Learned estimates of DFT results for real and hypothetical materials:

| crystal | symmetry | theory | remark | result |
|---|---|---|---|---|
| KNbO3/KNb0.75Ta0.25O3 heterostructure grown on SrTiO3(001) | - | an ML model of a dielectric-dependent hybrid with spin–orbit coupling | this method failed a lab check | hole barrier from the first layer into the second 0.05 eV |
| Ta17C9N10 | No. 65 | ML-r2SCAN meta-GGA | - | bulk modulus 331 GPa |
| InGa31O48 | No. 1 | ML-r2SCANh | - | static dielectric constant 12.5 |
| Fe(C2H2N9)2·4H2O | No. 14 | ML-r2SCAN+rVV10 | - | electron effective mass 14.1 electron masses |